formula; space group; method; static k value
C2H5SrN3O5W; P-1; ML-r2SCAN and r2SCAN+rVV10; 5.64
BiMgO5P; P2_1/c; ML-r2SCAN; 12.6
ordered Sc2Se2.25Te0.75; P-1; ML-r2SCAN and r2SCAN+rVV10; 23.0
strontium magnesium sulfide SrMg2S3; Immm; ML-r2SCAN; 16.3
manganese aluminum nickel oxide MnAl6Ni4O18; P1; ML-r2SCAN+U, with HSE06's ε∞; 11.8
rubidium platinum protactinium telluride RbPtPaTe3; Cmcm; ML-r2SCAN; 18.3
CuSO4·5H2O; P-1; ML-r2SCAN+U, with HSE06's ε∞; 5.22
Na2TaF6; P-3m1; ML-r2SCAN and HSE06; 7.4
La8Ba5Ge4Sb2O24; P-1; ML-r2SCAN+U and HSE06; 22.4
La3O7As; R3m; ML-r2SCAN; 13.7
PdAg2TlI2Cl4; P1; ML-r2SCAN and HSE06; 12.3
Al2Co3Ge3O12; Ia-3d; ML-r2SCAN+U and HSE06; 18.8
Ca3Lu2Si3Sb2Mo2O23; P1; ML-r2SCAN; 13.4
gold oxide Au2O3; R-3c; ML-HSE06; 11.0
Au2HfO5; P1; ML-r2SCANh; 10.8
Er2Sn(SO4)2(TeO3)2; P-1; ML-r2SCAN+U and HSE06; 9.5
potassium aluminum oxide K3AlO3; C2/m; ML-r2SCAN; 7.8
ZnCO3; R-3c; ML-r2SCAN; 10.1
barium thorium sulfide BaThS4; P4mm; ML-r2SCAN and r2SCAN+rVV10; 13.1
lithium silver titanium sulfide Li2Ag2TiS4; P1; ML-r2SCAN and r2SCAN+rVV10; 9.1
strontium hafnium molybdenum oxide SrHfMoO6; P-31c; ML-r2SCAN; 24.1
magnesium cobalt gallium oxide Mg3CoGa8O16; P-4m2; ML-r2SCAN+U and HSE06; 9.5
Rb3SO4F; I4/mcm; ML-r2SCAN; 6.9
Mn2CaPN; Cmcm; ML-r2SCAN and HSE06; 18.6